Estimates, from a fitted model

Columns: ML-estimated polycrystalline bulk modulus [gigapascals]; ML-estimated Debye temperature [K]; ML-estimated Knoop hardness [GPa]; ML-estimated heat of formation [eV/atom]; ML-estimated volume per atom V₀ [Å³ per atom]
Ca0.82Mg0.987Fe0.01Mn0.002C2O6.181 (space group R-3, no. 148) 100, 590, 3.8, -2.33, 10.5
Sn2Rh2Dy 120, 250, 4.1, -0.81, 19.9
Mo0.56W0.44Te2 36, 160, 2.3, -0.22, 25
PtRu2Nd2O8 180, 410, 11, -2.16, 12.5
Ca7Ir4Br2O15 (space group R-3m) 110, 340, 5.9, -2.17, 13.9
Ti3P2 150, 490, 10, -1.24, 14.8
Ti3Si0.26Ge0.74C2 180, 730, 3.0, -0.90, 12.2
P4Ni 120, 520, 10, -0.31, 15.4